Estimated by a model fitted to DFT

| formula | space group | case | theory | remark | result |
|---|---|---|---|---|---|
| o-HfO2 | Pca21, no. 29 | Te substitutional on O complexed with interstitial H | ML-HSE06 | shallow levels aren't counted | E_CBM - E(5+/3+) 5.04 eV |
| diamond cubic Si | Fd-3m | Ag on Si's site next to Ag on Si's site | ML-predicted HSE06 | - | complex binding energy (Ag_Si (q = -1) + Ag_Si (q = -1) -> (Ag_Si–Ag_Si) (q = -2), positive = bound) 1.55 eV |
| θ-Al2O3 | C2/m, no. 12 | interstitial Co diffusion, triply positive | ML-HSE06 | - | migration barrier 1.44 eV |
| HfZrO4 | Pc, no. 7 | Re substitutional on Zr complexed with a Zr vacancy, alloy with ordered site occupancy | estimated HSE06 | shallow levels aren't counted | E(4-/5-) - E_VBM 5.12 eV |